Output of a DFT surrogate for materials that may not exist:

At the ML-r²SCAN+rVV10 level, triclinic C₄H₁₂BN in P-1 shows an effective mass of electrons of 1.54 m_0.
At the ML-r²SCAN+rVV10 level, tetragonal Ag2 I6 Te1 in P4/mnc shows an effective mass of electrons of 0.61 m_0.
According to ML-DFT (r2SCAN), Ba4Sn2BiMoClO10 in P-1 has an effective mass of electrons of 1.00 m_0.
According to ML-DFT (r2SCAN), RbAlW2O8 in P-3m1 has an effective mass of electrons of 5.7 m_0.
According to ML-r²SCAN+rVV10, cubic Cl6 Co1 Cs2 Na1 in Fm-3m has an effective mass of electrons of 3.4 m_0.
According to ML-r²SCAN+rVV10, monoclinic Fr1 I4 K1 Na2 in P2/m has an effective mass of electrons of 0.32 m_0.
According to ML-r²SCAN+rVV10, trigonal Ba2 Cu1 Te5 Th1 in P3₁21 has an effective mass of electrons of 0.64 m_0.
According to ML-DFT (r2SCAN), orthorhombic Ca1 Te4 Y2 in Pnma has an effective mass of electrons of 0.47 m_0.
According to ML-r²SCAN+rVV10, cubic Be1 O4 Zn3 in P-43m has an effective mass of electrons of 0.30 m_0.
According to ML-DFT (r2SCAN), rhombohedral K2 Mo3 Np1 O12 in R-3m has an effective mass of electrons of 1.60 m_0.
According to ML-r²SCAN+rVV10, Li3Al4Zn4AgTe12 in P21 has an effective mass of electrons of 0.29 m_0.
According to ML-r²SCAN+rVV10, monoclinic Br2 Cl6 Ga1 In1 Se4 in Cc has an effective mass of electrons of 3.7 m_0.